Note: every value here is a machine-learned estimate of the named method's result; none was calculated or measured. Some random noise has been added.

If you need the binding energy for substitutional Sn on the Ga site paired with Sb on the O sublattice at nearest-neighbour distance in Ga2O3 (remark: all defects neutral), surrogate HSE06 gives 1.0 eV.
In this work, the binding energy for substitutional H on the O site directly beside As occupying one O site in In2O3 (Ia-3) (remark: all defects neutral) at the surrogate HSE06 level is 0.0 eV.
The surrogate HSE06 value of the binding energy (neutral pair relative to its separate neutral parts, positive if bound) for Cu on the Te sublattice adjacent to As occupying one Mo site in monolayer MoTe2 is 1.5 eV.
The surrogate HSE06 number for the pairing energy (isolated neutral defects minus neutral pair, positive if bound) of the Cu interstitial paired with N occupying one C site at nearest-neighbour distance in 4H-SiC is 1.01 eV.
Here the pair binding energy (energy of the isolated neutral defects minus that of the neutral pair) for an empty Te lattice site as a nearest neighbour of a single Te vacancy in zinc-blende ZnTe is given by surrogate HSE06 as 1.1 eV.
Property: neutral complex binding energy; system: the Zn_C substitutional defect immediately neighbouring a single W interstitial in diamond; surrogate HSE06 value: 6.1 eV.
With the surrogate HSE06 functional, the defect-defect binding energy for the first-neighbour pair formed by interstitial Al and a single Co interstitial in Sc2O3 (Ia-3) (remark: all defects neutral) works out to 1.2 eV.
Based on surrogate HSE06, the neutral complex binding energy for one Na atom in place of a host Ca atom next to B at an interstitial site in CaF2 (Fm-3m) is estimated at about 6.88 eV.
In surrogate HSE06, the pair dissociation energy (energy needed to split the neutral pair into isolated neutral defects) associated with a defect pair in SrTiO3 (I4/mcm) with the Be_Ti substitutional defect next to a single Zn atom replacing Sr is 0.8 eV.
